ML-r2SCAN with HSE06 band edges predicts that the ScPd2Ga/c-BN(001) contact (remark: this method failed a lab check) has a Φ_Bn of 3.11 eV. ML-r2SCAN with HSE06 band edges predicts that the Sc5Sn3/ZnS(110) contact (remark: this method failed a lab check) has a Φ_Bn of 0.89 eV. ML-r2SCAN with HSE06 band edges gives ErSb on Si(001), with segregated Ag (remark: this method failed a lab check; 4f levels left out) a Φ_Bn of 0.33 eV. ML-r2SCAN with HSE06 band edges gives the Ta5As4/InAs(110) contact (remark: this method failed a lab check) a Φ_Bn of -0.38 eV.